# A fitted model's guesses for real and hypothetical materials (not first-principles results)

ML-r2SCAN run on hexagonal CaAgSb (P6₃/mmc, no. 194) finished: ΔH_f = -0.77 eV atom⁻¹